Calculated results with some random noise added

- rhombohedral yttrium oxyfluoride (R-3m, #166), interstitial Mo diffusion, 2+ charge state: approximate r2SCAN (remark: In r2SCAN the search met a form with two or more host atoms on other elements' sites, 3.9 eV under the path's top; The program warned of excitonic_instability at the lowest form or on the highest hop, so an electronic state may not be the lowest) migration barrier in the (0 0 1) plane 4.51 eV
- α-quartz SiO2 (P3221), Ga on Si's site next to Sn on Si's site: approximate HSE06 Eb ((Ga_Si–Sn_Si)′ formed from Ga_Si′ + Sn_Si×, > 0 is attractive) 0.02 eV
- α-aluminum oxide (R-3c, #167), pair made of a H interstitial defect and O-site C: approximate HSE06 (remark: C_O–H_i(+7) may not be converged; C_O(+6) may not be converged) Eb ((C_O–Hᵢ)••••••• formed from C_O•••••• + Hᵢ•, > 0 is attractive) -2.14 eV
- rhombohedral LaAlO3 (R-3c), Sr on La's site next to a vacancy of La: approximate HSE06 (remark: Sr_La–v_La(-2) has rearranged away from the named sites; the host may rearrange around Sr_La–v_La(-2)) Eb ((Sr_La–V_La)′′ formed from Sr_La′ + V_La′, > 0 is attractive) 0.28 eV
- hexagonal gallium(III) nitride, pair made of Ga-site Be and Ga-site Be: approximate HSE06 Eb (Fermi level in the middle of the gap, > 0 is attractive) -0.76 eV
- rutile germania, pair made of Ge-site Ga and Ge-site As: approximate HSE06 Eb ((As_Ge–Ga_Ge)× formed from As_Ge• + Ga_Ge′, > 0 is attractive) 0.41 eV
- zircon (ZrSiO₄), pair made of a H interstitial defect and O-site F: approximate HSE06 Eb ((F_O–Hᵢ)•• formed from F_O• + Hᵢ•, > 0 is attractive) -0.39 eV
- cubic Y2O3 (Ia-3), F on O's site next to a vacancy of O: approximate HSE06 Eb ((F_O–V_O)•• formed from F_O• + V_O•, > 0 is attractive) -0.49 eV
- wurtzite beryllia (P6₃mc, #186), interstitial N diffusion, 3- charge state: approximate HSE06 ΔEm for 3D migration 2.62 eV
- wurtzite aluminum nitride (P6₃mc, #186), pair made of Al-site Si and Al-site Hf: approximate HSE06 Eb (neutral defects, > 0 is attractive) 1.08 eV
- bixbyite scandia, pair made of a Sc vacancy and Sc-site Zr: approximate HSE06 (remark: the host may rearrange around Zr_Sc–v_Sc(+2); the host may rearrange around Zr_Sc–v_Sc(+1)) trap level Et − Ev (2+/1+) 1.03 eV
- β-silicon nitride, pair made of antisite Si on the N sublattice and Si-site Mg: approximate HSE06 trap level Et − Ev (3+/1+) 2.28 eV